Surrogate-model predictions

Q: What does ML-estimated HSE06 hybrid DFT give for S migration by the interstitial mechanism in InGaZnO4 in P2/m (ordered crystalline, charge -2)?
A: The migration barrier is 1.24 eV.

Q: What does estimated r2SCAN meta-GGA give for In migration by the vacancy mechanism in SiC in P63mc (4H, on Si's site, paired with a vacancy of Si, charge -1)?
A: The migration barrier is 4.43 eV.

Task: estimate the estimated r2SCAN meta-GGA result for Au-vacancy-assisted migration of Au-site Br in fcc Au in No. 225.
Answer: migration barrier 0.51 eV

Q: What does surrogate r2SCAN meta-GGA give for migration of the Br interstitial in zincblende CdTe in No. 216 (+1 charge state)?
A: The migration barrier is 0.6 eV.

Task: estimate the surrogate r2SCAN meta-GGA result for Fe migration by the interstitial mechanism in Ge in Fd-3m (diamond-cubic, charge +2).
Answer: migration barrier 0.4 eV

Q: What does ML-predicted HSE06 hybrid DFT give for migration of the Sn interstitial in orthorhombic Si2N2O in No. 36 (neutral)?
A: The migration barrier is 0.87 eV.

Q: What does ML-estimated r2SCAN meta-GGA give for Cu migration by the interstitial mechanism in Al2O3 in C2/m (θ-phase, charge +2)?
A: The migration barrier is 0.28 eV.

Q: What does ML-predicted r2SCAN meta-GGA give for migration of the Y interstitial in rutile SnO2 in No. 136 (+3 charge state)?
A: The migration barrier is 0.92 eV.

Q: What does ML-estimated r2SCAN meta-GGA give for C migration by the vacancy mechanism in InP in F-43m (zinc-blende, on P's site, paired with a vacancy of P, charge 0)?
A: The migration barrier is 2.31 eV.

Task: estimate the ML-r2SCAN meta-GGA result for migration of the Mn interstitial in anatase TiO2 in No. 141 (+2 charge state).
Answer: migration barrier 0.82 eV

Task: estimate the ML-estimated r2SCAN meta-GGA result for migration of the Hf interstitial in diamond-cubic C in No. 227 (+2 charge state).
Answer: migration barrier 2.46 eV

Task: estimate the surrogate r2SCAN meta-GGA result for migration of the B interstitial in monoclinic ZrO2 in No. 14 (-1 charge state).
Answer: migration barrier 1.67 eV

Task: estimate the ML-predicted r2SCAN meta-GGA result for W migration by the interstitial mechanism in YF3 in Pnma (orthorhombic, charge +3).
Answer: migration barrier 2.07 eV

Q: What does surrogate HSE06 hybrid DFT give for migration of the C interstitial in β-Si3N4 in No. 176 (-2 charge state)?
A: The migration barrier is 1.07 eV.

Q: What does ML-HSE06 hybrid DFT give for migration of the W interstitial in zincblende GaSb in No. 216 (+1 charge state)?
A: The migration barrier is 1.12 eV.

Q: What does ML-estimated r2SCAN meta-GGA give for C-vacancy-assisted migration of C-site Si in rocksalt TaC in No. 225?
A: The migration barrier is 4.24 eV.